ordered W0.125Mo0.875S2 (space group Cm) | ML-r2SCAN+rVV10 | cohesive energy: 5.10 eV/atom
Mn3N (manganese nitride) (space group Pnma) | ML-r²SCAN | cohesive energy: 3.93 eV/atom
La2AsCl2 (space group R-3m) | ML-r²SCAN | cohesive energy: 4.91 eV/atom
Ba2PtSi3 (barium platinum silicide) (space group Cm) | ML-r²SCAN | cohesive energy: 4.63 eV/atom
BRhBi (space group Pnma) | ML-r²SCAN | cohesive energy: 4.70 eV/atom
ScTiCrAl2Si (space group Cmc21) | ML-r²SCAN | cohesive energy: 4.46 eV/atom
CaPd2Ag intermetallic (space group Fm-3m) | ML-r²SCAN | cohesive energy: 3.71 eV/atom
Ti4Mn4H (space group P4/mmm) | ML-r²SCAN | cohesive energy: 3.91 eV/atom